Estimated by a model fitted to DFT

crystal & system & theory & fixed-charge binding energy for Si_Ga(+1) + Ta_Ga(0) → Si_Ga–Ta_Ga(+1) [eV] \\
\hline
monoclinic Ga2O3 & complex of Si at a Ga site and a Ta atom occupying a Ga site & ML-estimated HSE06 & 0.02 \\